Surrogate-model predictions

[ML-predicted r2SCAN meta-GGA] θ-aluminum oxide (C2/m), ruthenium interstitial migration, q = +4: migration barrier = 1.85 eV
[ML-estimated r2SCAN meta-GGA] rutile titania (P4₂/mnm), molybdenum interstitial migration, q = +6: migration barrier = 1.28 eV
[ML-estimated r2SCAN meta-GGA] zinc-blende ZnTe (F4̄3m), tantalum interstitial migration, q = -1: migration barrier = 1.37 eV
[ML-HSE06 hybrid DFT] 4H-silicon carbide (P6₃mc), tungsten interstitial migration, q = +2: migration barrier = 2.79 eV